Crystal; Method; Free energy of segregation to grain boundaries [eV]
Sb in the Ni matrix (T = 400 K); ML-r2SCAN; -0.76